monoclinic LaVO4 (lanthanum vanadium oxide) (Cc, #9) | ML-r²SCAN | optical anisotropy Δn 0.123
triclinic Li18ScAs3Se15I6 (P-1, #2) | ML-r²SCAN | optical anisotropy Δn 0.056
orthorhombic RaCdO2 (radium cadmium oxide) (Pnma, #62) | ML-r²SCAN, of the electrons alone, at long wavelengths | optical anisotropy Δn 0.047
cubic La3HoTcO8 (lanthanum holmium technetium oxide) (Fd-3m, #227) | ML-HSE | optical anisotropy Δn 0.011
orthorhombic CaSb2O6 (Pnma, #62) | ML-HSE | optical anisotropy Δn 0.062
cubic Li2Se (lithium selenide) (Fm-3m, #225) | ML-r²SCAN0, of the electrons alone, at long wavelengths | optical anisotropy Δn 0.000
orthorhombic Ag3Ti2Cl9 (silver titanium chloride) (Cmc21, #36) | ML-r²SCAN+U+rVV10 and HSE06 | optical anisotropy Δn 0.120
monoclinic Sr3NiPtO6 (strontium nickel platinum oxide) (C2/c, #15) | ML-HSE | optical anisotropy Δn 0.140
CsSb2F7 (P422) | ML-r²SCAN, of the electrons alone, at long wavelengths | optical anisotropy Δn 0.038
BaSrTa2O7 (Immm) | ML-HSE | optical anisotropy Δn 0.071
olivine-type Mn2SiSe4 | ML-r²SCAN and HSE06 | optical anisotropy Δn 0.128
cubic ordered CdTe0.8Se0.2 (I23, #197) | ML-r²SCAN and r²SCAN+rVV10 | optical anisotropy Δn 0.001
monoclinic Bi4CdS7 (bismuth cadmium sulfide) (C2/m, #12) | ML-r²SCAN and PBEsol+U | optical anisotropy Δn 0.572
monoclinic CaAg2SiTe2S2 (C2, #5) | ML-r²SCAN and r²SCAN+rVV10 | optical anisotropy Δn 0.214
TiVO4 (P21/c) | ML-r²SCAN+U and HSE06 | optical anisotropy Δn 0.101
triclinic La3Co3Te2WO18 (P1, #1) | ML-HSE | optical anisotropy Δn 0.154
trigonal TeTaSbO6 (P-31c, #163) | ML-HSE | optical anisotropy Δn 0.205
CaMnVO(PO4)2 (Pnma) | ML-r²SCAN+U and HSE06 | optical anisotropy Δn 0.119
Cs3La2UCu3Se9 (P21) | ML-HSE | optical anisotropy Δn 0.349
orthorhombic Sc3Si6N11 (Pnnm, #58) | ML-r²SCAN | optical anisotropy Δn 0.070
monoclinic Na2Nb3Bi3B4O19 (C2, #5) | ML-HSE | optical anisotropy Δn 0.082
AlGeO3 (P-31m) | ML-r²SCAN | optical anisotropy Δn 0.080
Sr2InVO6 (P21/c) | ML-HSE | optical anisotropy Δn 0.009
monoclinic C14H19NO5S (P21, #4) | ML-r²SCANh, of the electrons alone, at long wavelengths | optical anisotropy Δn 0.095
MgCdGe2Sb4 (I-4) | ML-r²SCAN | optical anisotropy Δn 0.055
tetragonal Li2WS4 (lithium tungsten sulfide) (P-42m, #111) | ML-HSE | optical anisotropy Δn 0.101
orthorhombic SrZn(AsO4)(OH) (P212121, #19) | ML-r²SCAN | optical anisotropy Δn 0.022
monoclinic Sc2Bi7Se3S14 (C2, #5) | ML-r²SCANh, of the electrons alone, at long wavelengths | optical anisotropy Δn 0.390
TiTaAsO6 (P21/c) | ML-HSE | optical anisotropy Δn 0.153
monoclinic NiP3O9 (Cc, #9) | ML-HSE | optical anisotropy Δn 0.325
trigonal LaAgCdP2 (lanthanum silver cadmium phosphide) (P3m1, #156) | ML-r²SCAN | optical anisotropy Δn 0.054
monoclinic Fr2Ca7Hg4As8 (francium calcium mercury arsenide) (Pc, #7) | ML-r²SCAN and r²SCAN+rVV10 | optical anisotropy Δn 0.157